Learned estimates of DFT results for real and hypothetical materials (not first-principles results):

- BL LuSCl: ML-r²SCAN+rVV10 (remark: this method failed a lab check) work of separation 0.22 J/m²
- BL SiGe2: ML-r²SCAN+rVV10 (remark: this method failed a lab check) work of separation 0.34 J/m²
- BL HfTeSe: ML-r²SCAN+rVV10 (remark: this method failed a lab check) work of separation 0.29 J/m²
- BL SnCl2: ML-r²SCAN+rVV10 (remark: this method failed a lab check) work of separation 0.25 J/m²
- BL NbC4O4F(H2O)2: ML-r²SCAN+rVV10 (remark: this method failed a lab check) work of separation 0.36 J/m²
- BL Pt2GaTe3: ML-r²SCAN+rVV10 (remark: this method failed a lab check) work of separation 0.54 J/m²
- BL SiSb2: ML-r²SCAN+rVV10 (remark: this method failed a lab check) work of separation 0.32 J/m²
- BL HfSiTe: ML-r²SCAN+rVV10 (remark: this method failed a lab check) work of separation 0.44 J/m²
- BL NbIrTe4: ML-r²SCAN+rVV10 (remark: this method failed a lab check) work of separation 0.36 J/m²
- BL BiS2: ML-r²SCAN+rVV10 (remark: this method failed a lab check) work of separation 0.37 J/m²
- BL Nb2GeTe4: ML-r²SCAN+rVV10 (remark: this method failed a lab check) work of separation 0.33 J/m²
- bilayer Nb3RhTe8: ML-r²SCAN+rVV10 (remark: this method failed a lab check) work of separation 0.37 J/m²
- BL Au2S: ML-r²SCAN+rVV10 (remark: this method failed a lab check) work of separation 0.36 J/m²
- bilayer TaSe3: ML-r²SCAN+rVV10 (remark: this method failed a lab check) work of separation 0.38 J/m²
- BL TaOsTe4: ML-r²SCAN+rVV10 (remark: this method failed a lab check) work of separation 0.36 J/m²
- bilayer NbI2: ML-r²SCAN+rVV10 (remark: this method failed a lab check) work of separation 0.24 J/m²